barium magnesium pyrophosphate in P$\bar{1}$ by ML-HSE06 hybrid DFT => birefringence 0.03
La$_{4}$Ag$_{3}$Zn in Pmm2 by ML-r2SCAN meta-GGA => reflectance (550 nm) 59 %
Se$_{3}$Ir$_{2}$Pt$_{2}$Si$_{4}$ in Immm by ML-r2SCAN meta-GGA => bulk over shear modulus 2.3
Sc4SrZn2Ga in R-3m by ML-r2SCAN meta-GGA => interband ε2 (1 eV) 21
La2Au6Ga3 in R-3c by ML-r2SCAN meta-GGA => states at Fermi level with spin-orbit coupling 0.48 per eV per atom
Pu$_{6}$CuTe$_{2}$ in P$\bar{6}$2m by ML-r2SCAN+rVV10 => volume 25 Å³/atom
YMg2Rh2 in I4/mmm by ML-r2SCAN meta-GGA => resistivity times mean free path along worst axis 18 ×10⁻¹⁶ Ω m²
iron diselenide in P$\bar{3}$m1 by ML-r2SCAN meta-GGA => vibrational free energy (100 K) 26 meV/atom
CaCu$_{2}$Zn$_{2}$ in C2/c by ML-r2SCAN meta-GGA => reflectance (550 nm) 75 %
NaHfSi2O6 in C2/c by ML-r2SCAN+U and HSE06 => reflectance below the gap 0.07
CsRb$_{9}$In$_{10}$Rh$_{3}$O$_{26}$ in P2$_{1}$ by ML-r2SCAN meta-GGA => estimated least direct gap 0.4 eV
Mg$_{2}$(SeO$_{3}$)F$_{2}$ in Pnma by ML-HSE06 hybrid DFT => refractive index 1.62
Na$_{5}$YMo$_{4}$O$_{16}$ in I4$_{1}$/a by ML-r2SCAN meta-GGA => elastic constant (C66) 24 GPa
K8Cr7GaAg16O32 in Cc by ML-r2SCAN+U shifted to the HSE06 gap => onset of direct absorption at 1 per μm 1.4 eV
junction between CdTe and Al$_{0.125}$In$_{0.875}$Sb on CdTe(001) by ML-HSE06 + spin-orbit coupling => estimated second layer's gap 0.27 eV
CaPtB in P$\bar{6}$m2 by ML-r2SCAN meta-GGA => interband ε2 (0.5 eV) 10
Mn3N5(NH) in Cm by ML-r2SCAN+U shifted to the HSE06 gap => refractive index at long wavelengths 3.5
CrPd$_{4}$Ir in C2/m by ML-r2SCAN meta-GGA => spin polarisation at Fermi level 12 %
Sr$_{2}$CuPd$_{3}$ in Fmmm by ML-r2SCAN meta-GGA => plasmonic quality −ε1/ε2 at 633 nm 0.1
Co$_{3}$Mg$_{5}$In$_{2}$O$_{11}$ in F$\bar{4}$3m by ML-r2SCAN meta-GGA => refractive index 2.0
In$_{2}$Ag$_{6}$Pt$_{9}$Rh$_{2}$Au$_{2}$ in Fm$\bar{3}$m by ML-r2SCAN meta-GGA => daylight through a 10 nm film 25 %
film of PtO$_{2}$(110) on tetragonal PbTiO$_{3}$(100) by ML-r2SCAN+rVV10 => interface dipole 1.9 eV
EuBeSi in Pnma by ML-r2SCAN meta-GGA => spin polarisation of current 38 %
glassy In$_{32}$Se$_{40}$Si$_{28}$ by ML-r2SCAN+rVV10 (remark: a learned potential made the glass) => mean bond length 2.57 Å
Ni$_{5}$RuAl$_{2}$ in I4/mmm by ML-r2SCAN meta-GGA => states at the Fermi level 0.61 per eV per atom
KNa$_{7}$Zr$_{4}$Sc$_{8}$Se$_{24}$ in P2/m by ML-r2SCAN+rVV10 shifted to the HSE06 gap => onset of direct absorption at 1 per μm 2.1 eV
HfCrGaAl in P4mm by ML-r2SCAN meta-GGA => elastic constant (C66) 84 GPa
La2Pt4AlP3 in P-4m2 by ML-r2SCAN meta-GGA => unscreened plasma energy of free electrons 4.0 eV
Mn$_{3}$Ga$_{6}$Co$_{2}$SnO$_{16}$ in R$\bar{3}$m by ML-r2SCAN+U => largest atomic moment 4 μB
La$_{2}$Pd in Pnma by ML-r2SCAN meta-GGA => interband ε2 (2 eV) 17
Pd$_{12}$CuRh$_{3}$ in P4/mmm by ML-r2SCAN meta-GGA => interband ε2 (5 eV) 4.9
Sc$_{2}$Te in C2/m by ML-r2SCAN meta-GGA => states at Fermi level with spin-orbit coupling 0.61 per eV per atom